Surrogate-model predictions:

Calculations on K6LaBi2 (space group P-62m) with ML-r2SCAN+rVV10 yield a resistivity times mean free path along worst axis of 260 ×10⁻¹⁶ Ω m².
With ML-r²SCAN, we obtain for Y<sub>8</sub>Al<sub>16</sub>Ni<sub>3</sub>Ag<sub>2</sub>Pd<sub>10</sub> (space group P4/mmm) a resistivity times mean free path along worst axis of 35.5 ×10⁻¹⁶ Ω m².